Within ML-r2SCAN, DyFe₂In₂ (I4/mmm) is found to have an interband ε2 (2 eV) of 16.7. Zr₅In₂Si₂ (Cmce) was studied in ML-r2SCAN, where its interband ε2 (2 eV) equals 18.0. Sr3RuAg (C2/m) was studied in ML-r2SCAN, where its interband ε2 (2 eV) equals 12.6. LaMo₂Ag₂Te₂ (R3̄m) was studied in ML-r2SCAN, where its interband ε2 (2 eV) equals 15.7. Y2Pt4CuNb3 (P-4m2) was studied in ML-r2SCAN, where its interband ε2 (2 eV) equals 20.9. HfMg₄Al₆Ir₅Pb₂ (Immm) was studied in ML-r2SCAN, where its interband ε2 (2 eV) equals 17.1. Zn₂HgPt₉ (P4/mmm) was studied in ML-r2SCAN, where its interband ε2 (2 eV) equals 26.1. Within ML-r2SCAN, Ga₃CP (Cmcm) is found to have an interband ε2 (2 eV) of 10.0. Nd₆Mn₂₃N (P6̄m2) was studied in ML-r2SCAN, where its interband ε2 (2 eV) equals 18.3. HoSc6Ge4Mo6S10 (I-4m2) was studied in ML-r2SCAN, where its interband ε2 (2 eV) equals 14.4. RuRh₂Al (P4/mmm) was studied in ML-r2SCAN, where its interband ε2 (2 eV) equals 30.6. Zn₃InSb₇Pd₁₃ (Fmmm) was studied in ML-r2SCAN, where its interband ε2 (2 eV) equals 16.7. CaIrPtAs2 (I-4m2) was studied in ML-r2SCAN, where its interband ε2 (2 eV) equals 14.4. Within ML-r2SCAN, Sc3CoSi3Ni2Ru (C222) is found to have an interband ε2 (2 eV) of 19.5. La₃Se₂S (Immm) was studied in ML-r²SCAN+rVV10, where its interband ε2 (2 eV) equals 2.25. HfNi₂Zn₅ (C2/m) was studied in ML-r2SCAN, where its interband ε2 (2 eV) equals 20.5. Cu₆Ag₆Te₁₁S₇ (P6̄2m) was studied in ML-r2SCAN, where its interband ε2 (2 eV) equals 9.5. Within ML-r2SCAN, Hf₃NiAu₂Sc₃ (P6̄2m) is found to have an interband ε2 (2 eV) of 17.9. Within ML-r2SCAN, Au₃Ge₂Sb (P2₁/m) is found to have an interband ε2 (2 eV) of 23.0. Within ML-r2SCAN, Pd₂TiAl (P4/mmm) is found to have an interband ε2 (2 eV) of 13.4. Within ML-r2SCAN, Ag5PdTi3 (P63/mcm) is found to have an interband ε2 (2 eV) of 18.7. HfTa4ZnSn3Sb3 (Pmma) was studied in ML-r2SCAN, where its interband ε2 (2 eV) equals 19.9. U₃GaP (C2/m) was studied in ML-r²SCAN+rVV10, where its interband ε2 (2 eV) equals 26.9. Ca₃Ni₂Sb₄ (Fmmm) was studied in ML-r2SCAN, where its interband ε2 (2 eV) equals 14.9.